ML-r2SCAN+U shifted to the HSE06 gap predicts that monoclinic CoTiO$_3$ [Cc, #9] has a n(0) of 2.30.

ML-r2SCAN shifted to the HSE06 gap gives monoclinic Na$_2$TiO$_3$ [C2/c, #15] a n(0) of 1.79.

ML-r2SCAN shifted to the HSE06 gap predicts that tetragonal Ca$_3$Mg$_{11}$Te$_{12}$Se$_2$ [P4/mmm, #123] has a n(0) of 2.61.

ML-r2SCAN+U shifted to the HSE06 gap gives orthorhombic Ba$_2$LuMoF$_6$ [Immm, #71] a n(0) of 1.84.

ML-r2SCAN+rVV10 shifted to the HSE06 gap gives triclinic KBiCu$_2$S$_3$ [P$\bar{1}$, #2] a n(0) of 2.84.

ML-r2SCAN+rVV10 shifted to the HSE06 gap predicts that hexagonal FrMgI$_3$ [P6$_3$/mmc, #194] has a n(0) of 1.94.

ML-r2SCAN+rVV10 shifted to the HSE06 gap gives K4Tc6S13 [C2/c] a n(0) of 2.90.

ML-r2SCAN shifted to the HSE06 gap with spin–orbit coupling gives rhombohedral Na$_2$PbSnBr$_6$ [R3, #146] a n(0) of 2.10.

ML-r2SCAN+U+rVV10 shifted to the HSE06 gap gives tetragonal Cs$_4$Mn$_3$Cl$_{10}$ [I4/mmm, #139] a n(0) of 1.75.

ML-r2SCAN+rVV10 shifted to the HSE06 gap predicts that monoclinic C$_{11}$H$_{10}$F$_2$O$_3$ [P2$_1$/m, #11] has a n(0) of 1.73.

ML-r2SCAN+U shifted to the HSE06 gap gives Ni6CrO8 [Fm-3m] a n(0) of 2.27.

ML-r2SCAN shifted to the HSE06 gap predicts that monoclinic Li$_3$Gd$_2$NpTe$_6$ [P2$_1$/m, #11] has a n(0) of 2.81.

ML-r2SCAN+U shifted to the HSE06 gap gives monoclinic K$_2$NiPbO$_4$ [P2/m, #10] a n(0) of 2.03.

ML-r2SCAN shifted to the HSE06 gap predicts that orthorhombic CaLu$_4$MgO$_8$ [Pnma, #62] has a n(0) of 1.90.

ML-r2SCAN shifted to the HSE06 gap gives trigonal Rb$_3$PbCd$_2$F$_9$ [P$\bar{3}$m1, #164] a n(0) of 1.569.

ML-r2SCAN shifted to the HSE06 gap predicts that triclinic Ag$_5$Au$_3$Se$_4$ [P1, #1] has a n(0) of 3.17.